Estimates, from a fitted model

Columns: ML-estimated bulk modulus [GPa]; ML-estimated formation enthalpy [eV/atom]; ML-estimated highest phonon frequency [cm⁻¹]; ML-estimated Debye temperature [kelvin]; ML-estimated total thermal conductivity [W/(m K)]
Re6.8Ni0.2Zn3 = 267 0.00 250 350 27
CsH2Si2SO4F3 = 18.7 -2.37 2200 250 1.1
orthorhombic NiCeO3 [#62] = 170 -2.69 620 450 5.5
Cd0.95Fe0.05Te = 40.8 -0.47 170 160 2.6
CaBi3 = 43.8 -0.47 130 120 15
Ag6PPd7 = 139 -0.19 260 240 66
SrHfCs2F8 = 37.1 -3.84 530 230 1.0
Nb3YSr16Si4N22 = 96 -1.28 990 390 1.8
In1.05Sn0.3F2.95 = 34.2 -2.48 560 210 1.2
Y2Si4Sb6C = 59 -0.32 570 260 4.9
Zr2TiRh5B2 = 229 -0.86 530 400 14
Bi2Ho2N7 = 106 -0.29 970 300 4.5
AlLi2O3 = 87 -2.75 790 730 8
cubic Rh4LaP12 [#204] = 164 -0.73 470 510 7.9
Ir3Te8 = 92 -0.34 200 240 7.9
Fe3SrP4O14 = 89 -2.44 1200 520 2.4